Q: What does ML-r2SCAN meta-GGA give for Ta3CoGe2C (311) (Fd-3m, cubic)?
A: The WF is 4.12 eV.

Task: estimate the ML-r2SCAN meta-GGA result for TaAl12 (21-30) (P63/m, hexagonal).
Answer: WF 4.12 eV

Q: What does ML-r2SCAN meta-GGA give for the (010) surface of CaPt2Si (Cmcm)?
A: The WF is 2.72 eV.

Task: estimate the ML-r2SCAN+rVV10 result for Sc2SnSe (105) (I41/amd, tetragonal).
Answer: WF 4.00 eV